Estimated by a model fitted to DFT

Compound & Method & Remark & Work of separation per unit area [J/m²] \\
\hline
hexagonal ruthenium(0001) on tetragonal barium orthoplumbate (110) & ML-r2SCAN+rVV10 & this method failed a lab check: work of separation & 2.5 \\